{"compound": "Pd6ScSb2", "space_group": "C2/m", "method": "ML-r2SCAN", "plasma frequency [eV]": 4.08}
{"compound": "GaInPt", "space_group": "P4/nmm", "method": "ML-r²SCAN+rVV10", "G [GPa]": 25.5}